Read every value below as a machine-learned estimate of what the stated method would give, not as a calculation or measurement. Some random noise has been added.

The value we adopt for the ML-DFT-HSE06 defect binding energy (pair and separate parts all uncharged, positive means bound) of the V_W defect and the Al_W substitutional defect side by side in single-layer WS$_{2}$ is about 0.3 eV.
For an extra hafnium atom on the monolayer immediately neighbouring one arsenic atom in place of a host Mo atom in single-layer MoTe$_{2}$ (remark: all defects neutral), ML-DFT-HSE06 gives the pairwise binding energy as 3.1 eV.
The short answer is that the ML-DFT-HSE06 E$_{b}$ for neutral pair from neutral constituents (isolated defects minus complex) for a nearest-neighbor Nb$_\text{i}$–Sb$_\text{O}$ pair in monoclinic ZrO$_{2}$ is about 3.17 eV.
For the Sr-P pair (SrSi–PC) in 3C-carborundum, the ML-DFT-HSE06 E_bind (neutral defects, > 0 is attractive) is about 1.9 eV.
With the ML-DFT-HSE06 functional, the binding energy (positive if they attract) (between neutral defects) for Hf on B's site next to Re on B's site in h-BN (P63/mmc) works out to 1.20 eV.
Density functional theory with ML-DFT-HSE06 puts the complex binding energy (> 0 is attractive) for neutral defects for the (F_As–Ru_B) defect complex in cubic boron arsenide at about 1.7 eV.
Note that the ML-DFT-HSE06 Eb (positive if bound) for neutral pair from neutral constituents for the Te_N–S_N center in beta-silicon nitride is about 0.39 eV.
Going by ML-DFT-HSE06, the binding energy of the complex (neutral pair from neutral constituents, > 0 is attractive) for the complex formed by sodium in an interstitial position and lithium in an interstitial position in α-quartz GeO2 (P3_121, #152) should be 1.4 eV.
Estimated binding energy (positive if they attract) (between neutral defects) for Se on S's site next to interstitial B in zinc-blende ZnS (F-43m) (ML-DFT-HSE06): about 0.9 eV.
For the Sb$_{S}$-Sb$_{S}$ complex in cubic ZnS, the binding energy of the complex (neutral pair from neutral constituents, energy released on pairing) at the ML-DFT-HSE06 level of theory is about 0.7 eV.
The predicted pairing energy for neutral pair from neutral constituents (energy released on pairing) for a copper interstitial defect adjacent to a chromium interstitial defect in anatase (titania), using ML-DFT-HSE06, is 0.11 eV.
